Estimated by a model fitted to DFT

ML-estimated r2SCAN run on C (space group Fd-3m), Co migration by the interstitial mechanism, diamond-cubic, charge +2 finished: migration barrier = 2.13 eV
ML-predicted r2SCAN run on AlAs, interstitial vanadium diffusion, charge state +1 finished: migration barrier = 1.12 eV
ML-predicted r2SCAN run on 4H-SiC (space group P6₃mc), C-vacancy-assisted migration of C-site Cd, charge state +2 finished: migration barrier = 4.65 eV
ML-predicted HSE06 run on GeO2 (space group P42/mnm), vanadium migration by the interstitial mechanism, rutile, charge +1 finished: migration barrier = 1.05 eV
surrogate r2SCAN run on ordered zinc blende In₀.₅Ga₀.₅As (space group P4̄m2), Bᵢ diffusion, charge state -1 finished: migration barrier = 0.98 eV
surrogate r2SCAN run on CdTe, Auᵢ diffusion, charge state -1 finished: migration barrier = 0.73 eV
ML-r2SCAN run on C54 TiSi₂ (space group Fddd), Si-vacancy-assisted migration of Si-site Zr finished: migration barrier = 1.74 eV
ML-HSE06 run on wurtzite BeO (space group P6₃mc), Asᵢ diffusion, charge state -1 finished: migration barrier = 1.33 eV
ML-estimated r2SCAN run on MgO, O-vacancy-assisted migration of O-site Cl, charge state +3 finished: migration barrier = 2.33 eV
surrogate r2SCAN run on AlN (space group P63mc), Se migration by the vacancy mechanism, wurtzite, on N's site, paired with a vacancy of N, charge +2 finished: migration barrier = 4.83 eV
surrogate HSE06 run on La2O3 (space group P-3m1), Si migration by the vacancy mechanism, hexagonal, on O's site, paired with a vacancy of O, charge -2 finished: migration barrier = 3.09 eV
ML-r2SCAN run on Cu, Cu-vacancy-assisted migration of Cu-site Te finished: migration barrier = 0.85 eV
ML-estimated r2SCAN run on ZnO (space group P63mc), P migration by the interstitial mechanism, wurtzite, charge +1 finished: migration barrier = 1.21 eV
estimated r2SCAN run on MoS2 (space group P63/mmc), Ta migration by the interstitial mechanism, bulk 2H, charge +2 finished: migration barrier = 1.51 eV
ML-r2SCAN run on zinc blende ZnS (space group F4̄3m), Liᵢ diffusion, charge state +1 finished: migration barrier = 0.57 eV
estimated HSE06 run on Si, Taᵢ diffusion, charge state +2 finished: migration barrier = 2.15 eV